Rough figures, taken from calculations and perturbed at random

CdTe in F-43m, interstitial Sn diffusion, zinc-blende, charge +2 by approximate HSE06 -> kinetic barrier to long-range diffusion (in all three dimensions) 0.9 eV
wurtzite GaN in P63mc, substitutional Mn on the Ga sublattice next to a V_Ga vacancy by approximate HSE06 -> energy of the -1/-2 transition below the conduction band bottom 1.07 eV
bixbyite Sc2O3, interstitial vanadium diffusion, +2 charge state, unpaired electrons: 3 by approximate r2SCAN meta-GGA -> energy barrier for three-dimensional migration 2.24 eV
Mo, Mo-site Zn with an adjacent Mo vacancy, bcc by approximate r2SCAN -> activation energy for migration (in all three dimensions) 1.38 eV
Cu2O in Pn-3m, first-neighbour pair formed by Cl substituting for O and substitutional Zn on the Cu site by approximate HSE06 (remark: the host may rearrange around Cl_O–Zn_Cu(-1); the host may rearrange around Cl_O–Zn_Cu(-2)) -> (-1/-2) level measured from the valence band maximum 1.76 eV
o-HfO2 in Pca21, first-neighbour pair formed by a vacancy left by a missing O atom and the La-on-Hf substitution by approximate HSE06 -> transition level above valence band (+1/0) 4.18 eV
β-Ga2O3, single Li interstitial adjacent to substitutional Li on the Ga site by approximate HSE06 -> binding energy associated with Li_Ga(0) + Li_i(+1) → Li_Ga–Li_i(+1) 1.08 eV
AlAs in F-43m, boron migration by the vacancy mechanism, zinc-blende, on Al's site, paired with a vacancy of Al, charge -3 by approximate HSE06 (remark: The lowest form's or the saddle's largest moves, in the smaller cell and then in HSE06, add up to over 0.8 Å, so HSE06's value is less sure) -> rate-limiting migration barrier (in all three dimensions) 2.94 eV
ZnO in P63mc, interstitial Ru diffusion, wurtzite, charge +2 by approximate HSE06 (remark: At the highest saddle the closed shell isn't the lowest electronic state; If the spin changes on the way, to 4 unpaired electrons, the barrier in r2SCAN in the smaller cell could be as low as 1.13 eV; If the spin changes on the way, to 2 unpaired electrons, the barrier in r2SCAN could be as low as 1.01 eV; If the spin changes on the way, to 2 unpaired electrons, the barrier in HSE06 could be as low as 1.35 eV) -> migration barrier (within the (0 0 1) plane) 1.85 eV
monoclinic ZrO2, C on the O sublattice in the first coordination shell of the Hf_Zr substitutional defect by approximate HSE06 -> binding energy of the complex formed via C_O(+3) + Hf_Zr(0) → C_O–Hf_Zr(+3) -0.24 eV
rhombohedral LaAlO3, nitrogen at an oxygen site next to silicon on the aluminum site by approximate HSE06 (remark: N_O–Si_Al(+5) may not be converged) -> charge-conserving binding energy for N_O(+4) + Si_Al(+1) → N_O–Si_Al(+5) -0.12 eV
Hf0.5Zr0.5O2 in hafnia's polar orthorhombic form, with Hf and Zr in alternate (001) planes, F_O substitutional defect in the first coordination shell of W on the Hf sublattice by approximate HSE06 -> binding energy (positive if they attract) (F_O(+1) + W_Hf(-1) → F_O–W_Hf(0)) 0.19 eV
crystalline InGaZnO4, with Ga and Zn ordered in rows, interstitial Ge atoms, q = +2 by approximate r2SCAN -> rate-limiting migration barrier (along [0 1 0]) 1.64 eV
theta-Al2O3, Ga-on-Al substitution and a single Al vacancy side by side by approximate HSE06 -> binding energy (positive if they attract) (Ga_Al(0) + v_Al(0) → Ga_Al–v_Al(0)) -0.49 eV
Y2O3 in Ia-3, N migration by the vacancy mechanism, bixbyite, on O's site, paired with a vacancy of O, charge -1 by approximate r2SCAN (remark: At the highest saddle the closed shell isn't the lowest electronic state) -> kinetic barrier to long-range diffusion (in all three dimensions) 2.21 eV
4H-SiC, 1NN complex of the O_C substitutional defect with one O atom in place of a host C atom by approximate HSE06 -> position of the 0/-1 level above the VBM 3.08 eV
α-quartz SiO2, vacant oxygen site beside an oxygen vacancy by approximate HSE06 (remark: v_O–v_O(+4) may not be converged) -> complex binding energy for total charge +4 0.5 eV
La2O3 in P-3m1, 0 state of Sn(i), hexagonal by approximate HSE06 -> diffusion barrier (within the (0 0 1) plane) 1.07 eV
Si-I, empty Si lattice site paired with a single N atom replacing Si at nearest-neighbour distance by approximate HSE06 -> binding energy with pair and constituents neutral 2.39 eV
bulk 2H-MoS2, nearest-neighbour configuration of the Mo monovacancy and a single Cl atom replacing S by approximate HSE06 -> E(0/-1) − E_VBM 0 eV
rutile SnO2 in P42/mnm, nearest-neighbour pair of substitutional F on the O site and the Zn_Sn substitutional defect by approximate HSE06 -> binding energy for F_O(+1) + Zn_Sn(0) → F_O–Zn_Sn(+1) 0.57 eV
quartz-type GeO2, K interstitial in the +1 charge state by approximate r2SCAN -> diffusion barrier (along [0 0 1]) 0.01 eV
wurtzite AlN, Ca on Al's site next to Mg on Al's site by approximate HSE06 -> Fermi-level-dependent binding energy at mid-gap -0.52 eV
BN, interstitial Al atom carrying total charge +3, zinc-blende by approximate r2SCAN -> long-range migration barrier (in all three dimensions) 2.26 eV
zircon-type HfSiO4, B replacing a Si atom paired with N on the O site by approximate HSE06 (remark: B_Si–N_O(+1) has rearranged away from the named sites) -> +1/-1 ionization level above the VBM 2.7 eV
diamond-cubic Ge, As_Ge-V_Ge pair by approximate HSE06 -> transition level above valence band (-1/-2) 0.4 eV
zinc-blende GaAs, vacant Ga site with the H_i defect as its nearest neighbour by approximate HSE06 (remark: v_Ga–H_i can rearrange into a lower defect) -> -1/-2 ionization level above the VBM 1.08 eV
Si2N2O in Cmc21, single H interstitial with the Si vacancy as its nearest neighbour by approximate HSE06 (remark: the host may rearrange around v_Si–H_i(+1); the host may rearrange around v_Si–H_i(-1)) -> location of ε(+1/-1) above the valence band edge 2.57 eV
InP in F-43m, Fe(i)^+1, zinc-blende, unpaired electrons: 3 by approximate r2SCAN (remark: The search reached its limit of time before it had tried every likely hop, so a lower path is likelier than usual) -> migration barrier (in all three dimensions) 1.05 eV
zinc-blende ZnTe, P on Te's site next to a vacancy of Zn by approximate HSE06 (remark: P_Te–v_Zn can rearrange into a lower defect) -> transition level for -2/-3 relative to the VBM 2.32 eV